Estimated by a model fitted to DFT

ML-estimated DFT-HSE06 gives B on C's site next to interstitial vanadium (V, which isn't a vacancy) in 4H-SiC (P63mc) (remark: shallow levels aren't counted) a transition level ε(0/−) measured from the VBM of 3.07 eV.

ML-predicted DFT-HSE06 gives the Cd–N complex (Cd_Al–N_i) in corundum (aluminum(III) oxide) (remark: shallow levels aren't counted) a transition level ε(0/−) measured from the VBM of 3.36 eV.